Formula; Symmetry; System; Functional; Result
Co3Si (100); No. 223; -; ML-DFT (r2SCAN); E_ads(F) from r2SCAN -0.90 eV
SrHf8Al4; I4/mmm; (100) surface; ML-DFT (r2SCAN); E_ads(O) from r2SCAN -3.63 eV
LaAu3Al2 (131); No. 63; -; an ML model of the study of adsorption in HSE06 (starting from r2SCAN's structures); ΔE_ads(OH) at the HSE06 level -1.60 eV
Ti3SnO8 (10-1); No. 3; -; an ML model of the study of adsorption in HSE06 (starting from r2SCAN's structures); E_ads(H) from HSE06 -1.06 eV
Y2C2S (111); No. 15; -; ML-RPBE; adsorption energy of OOH calculated with the RPBE functional 2.07 eV
LaNi4Ga6 (21-31); No. 187; -; an ML model of the study of adsorption in HSE06+D4 (starting from r2SCAN's structures); adsorption energy of hydrogen from HSE06 with the D4 dispersion correction -0.63 eV
RbCa2NiAs2O9; I4/mmm; (110) surface; an ML model of the study of adsorption in HSE06+D4 (starting from r2SCAN's structures); adsorption energy of oxygen from HSE06 with the D4 dispersion correction 3.06 eV
PdSnTe (100); No. 61; -; an ML model of the study of adsorption in HSE06 (starting from r2SCAN+rVV10's structures); E_ads(S) from HSE06 0.19 eV